Estimates, from a fitted model

Right, the ML-estimated rigidity modulus of SrNd₂Ga₂O₇ is 90 GPa.

The ML-estimated modulus of rigidity of Ga₀.₉Ge₀.₁ (room temperature) is 22.6 GPa.

Exercise 4. Use the fact that the ML-estimated polycrystalline shear modulus of TiGe₃ [Pm3̄m] is 69 GPa.